Surrogate-model predictions (not calculations).

YVN [#31], (301) surface plane by ML-r²SCAN => surface formation energy 1.66 J/m^2
TaV4In4Mo3 [#166], (0001) surface plane by ML-r²SCAN => surface formation energy 0.89 J/m^2
Na2MgCl4 [#65], (511) surface plane by ML-r²SCAN+rVV10 => surface formation energy 0.31 J/m^2
Cu6Ru4Rh2O21 [Cm], (001) surface by ML-r²SCAN => surface formation energy 0.94 J/m^2
NiGa2GeO6 [#33], (011) surface plane by ML-r²SCAN+U => surface formation energy 1.31 J/m^2
CaNb2O6 [#225], (110) surface plane by ML-r²SCAN => surface formation energy 0.94 J/m^2
LaMgCr [#189], (10-10) surface plane by ML-r²SCAN => surface formation energy 0.97 J/m^2
RbVO3 [#221], (221) surface plane by ML-r²SCAN+rVV10 => surface formation energy 0.39 J/m^2